# Estimates from a network trained on simulations for materials that may not exist (not calculations)

junction between GaSb and In0.125Al0.5625Ga0.3125As0.375Sb0.625, pseudomorphic on InP(001) by ML-HSE06+SOC (remark: this method failed a lab check) -> conduction-band edge of the second layer above that of the first layer 0.10 eV
amorphous As92Sr8 oxide by ML-r2SCAN (remark: a learned potential made the glass) -> formation energy per atom (ΔEf) -1.86 eV atom⁻¹
amorphous SiO2/HfO2 with a mixed-oxide dipole layer (75% Sr, 25% Nb) by ML-r2SCAN (remark: a learned potential made the glass; this method failed a lab check; the HfO2 is largely crystalline) -> Vt shift -0.963 V
HfAu2Bi2 in P-3m1 by ML-r2SCAN -> compression modulus 66 GPa
TiO2-Y2O3-GeO2 glass (24.2 mol% Y2O3 and 19.9 mol% GeO2, balance TiO2) by ML-HSE06 (remark: a learned potential made the glass) -> predicted bandgap with tail states 4.42 eV
I-42d CuAlS2(110) on R-3m RbTbSe2(11-20), fit 4 by ML-r2SCAN+rVV10 with HSE06 band edges (remark: 4f levels left out) -> valence-band edge of the film above that of the substrate -0.07 eV
Hf2RhIrAs2 in Pm, Hf vacancy, in the growth that favours it most by ML-r2SCAN with HSE06 band edges (remark: further charges may be stable) -> formation energy (EF = Eg/2) 2.51 eV
Mg7PSi2N9 in P21/m by ML-r2SCAN -> compression modulus 157 GPa
SrCuW2O8 in P-1 by ML-r2SCAN -> electronic part of the relative permittivity (εel) 4.37
K3Sr3GdCl11 in Cc by ML-r2SCAN -> electron effective mass 11.3 mₑ
ScHfGe in P4/nmm by ML-LDA -> predicted band gap Eg 0.00 eV
amorphous Al50Si45Ti5 oxynitride with 25% N by ML-r2SCAN (remark: a learned potential made the glass) -> formation energy per atom (ΔEf) -2.50 eV atom⁻¹
TiMo(PO4)3 in R3c by ML-r2SCAN -> electron effective mass 5.8 mₑ
junction between Ca0.5Pb0.5Zr0.5Hf0.5O3 and KTaO3, pseudomorphic on SrZr0.75Hf0.25O3(001) by an ML model of a dielectric-dependent hybrid+SOC (remark: this method failed a lab check) -> valence-band edge of the first layer above that of the second layer 0.75 eV
Ba2SrWO6 in C2/m, Nb on W's site, in the growth that favours it most by ML-r2SCAN with HSE06 band edges (remark: further charges may be stable) -> formation energy (EF = Eg/2) 0.27 eV
SnSi2S6 in C2/c, T = 300 K by ML-r2SCAN -> kL (no isotope scattering) 2.50 W/mK
junction between β-Al1.5In0.5O3 and β-AlIn0.25Ga0.75O3, pseudomorphic on β-Al0.5Ga1.5O3(010) by an ML model of a dielectric-dependent hybrid+SOC (remark: this method failed a lab check) -> valence-band edge of the first layer above that of the second layer -0.15 eV
hexagonal Nb3Te4(10-10) on cubic ScPdSb(110) by ML-r2SCAN+rVV10 with HSE06 band edges (remark: this method failed a lab check) -> n-SBH 0.49 eV
junction between Al0.8125Ga0.1875As and InP, pseudomorphic on GaAs(001) by ML-HSE06+SOC (remark: this method failed a lab check) -> conduction-band edge of the second layer above that of the first layer -0.40 eV
Hg0.375Cd0.625Se/In0.0625Ga0.9375As0.3125Sb0.6875 on GaSb(001) by ML-HSE06+SOC (remark: this method failed a lab check) -> conduction-band edge of the second layer above that of the first layer 0.62 eV
amorphous Si83Mo17 oxynitride with 77% N by ML-r2SCAN with HSE06's shift (remark: a learned potential made the glass; this method failed a lab check) -> predicted Tauc optical gap 3.33 eV
LiSnF5 in C2 by ML-r2SCAN+rVV10 -> predicted band gap Eg 5.57 eV
amorphous Sb30As15Ge4Se51 by ML-r2SCAN+rVV10 (remark: a learned potential made the glass) -> ρ 5.05 g/cc
Li7UO6 in R3 by ML-r2SCAN+U -> hole effective mass mp* 40 mₑ
ZrSiAs2 in Pm, neutral Zr-site vacancy (VZr), zirconium-rich environment by ML-r2SCAN+rVV10 -> ΔEf 4.78 eV
Ge(100) with a LaS overlayer by ML-r2SCAN -> γ_int 0.66 J/m2
Ba3Zr7Sn3PbO25 in P-3m1 by ML-r2SCAN -> formation energy -3.00 eV atom⁻¹
glassy W51Cu41Hf8 by ML-r2SCAN (remark: a learned potential made the glass) -> ρ 15.06 g/cc
HfRu2 in Pnma, (013) surface by ML-RPBE -> hydrogen adsorption energy calculated with the RPBE functional -0.82 eV
KBaMnFeVO5(PO4) in C2/m by ML-r2SCAN+U -> compression modulus 66 GPa
CaAgP in P63mc by ML-r2SCAN+rVV10 -> hole effective mass mp* 0.209 mₑ
Se44Zr22S20Te14 glass by ML-r2SCAN with HSE06's shift (remark: a learned potential made the glass; this method failed a lab check) -> predicted Tauc optical gap 1.36 eV